Output of a DFT surrogate for real and hypothetical materials (not simulated directly):

According to ML-r²SCAN, monoclinic Mg₆Be₃Cu₃BiSe₂O₁₅ (P2₁/m) (remark: without LO-TO splitting) has a highest optical phonon frequency at Γ of 906 cm-1.
According to ML-r²SCAN+rVV10, amorphous Nb33Se61Te6 (remark: a learned potential made the glass) has a tensile modulus of 37.4 GPa.
At the ML-RPBE level, tetragonal MnRu₁₀Al₉ (110) (I4/m) shows a DFT (RPBE) adsorption energy for H* of -0.58 eV.
According to ML-r²SCAN, tetragonal ordered Sr₂Hf₀.₅Ti₀.₅O₄ (201) (P4/mbm) has an energy of sulfur adsorption with the regularized-restored SCAN (r²SCAN) functional of -0.65 eV.
According to ML-r²SCAN+rVV10 with HSE06 band edges, Ge(111) with an AgBr(110) overlayer has a hole barrier from AgBr into Ge of -1.40 eV.
According to ML-r²SCAN, non-crystalline (SiO₂)₀.₈₆(TiO₂)₀.₁₄ (remark: a learned potential made the glass) has an estimated bandgap energy with band tails included of 3.97 eV.
At the ML-r²SCAN level, trigonal CeMnLuH (P-3m1) shows a ΔEf of -0.22 eV/atom.
According to ML-r²SCAN, a neutral Se vacancy in V3Se4 (P63/m) (Se-rich) has a formation energy of 3.20 eV.
At the ML-r²SCAN+rVV10 level, monoclinic Rb₄AgAuSb₂ (P2₁) shows an effective mass of electrons of 0.45 m_0.
According to ML-r²SCAN, orthorhombic Ba₃AlO₄F (100) (Pnma) (from the bulk band edges) has a VBM depth below vacuum of 4.82 eV.
According to ML-r²SCAN, Zr2IrPt (P4/mmm) has an unscreened plasma frequency of 6.08 eV.
According to ML-r²SCAN+rVV10 with HSE06 band edges, MgTe(11-20) with an As₂Se₃(010) overlayer has a hole barrier from As₂Se₃ into MgTe of 0.02 eV.
According to an ML model of a dielectric-dependent hybrid with spin–orbit coupling, KNbO₃/LaAl₀.₂₅Sc₀.₇₅O₃ grown on LaAl₀.₅Ga₀.₅O₃(001) (remark: this method failed a lab check) has a hole barrier from KNbO₃ into LaAl₀.₂₅Sc₀.₇₅O₃ of -0.17 eV.
At the ML-r²SCAN level, tetragonal Cs₂Y₃Ho₃H₁₃ (I-4) shows a bulk modulus of 48.9 GPa.
According to ML-r²SCAN+rVV10, triclinic Ti₂CdH₄I₃OF₉ (P-1) has an estimated band-gap energy of 1.49 eV.
At the ML-r²SCAN+rVV10 level, non-crystalline 53.5SiO₂·39.6TiO₂·7B₂O₃ (remark: a learned potential made the glass) shows a density of 2.64 g cm⁻³.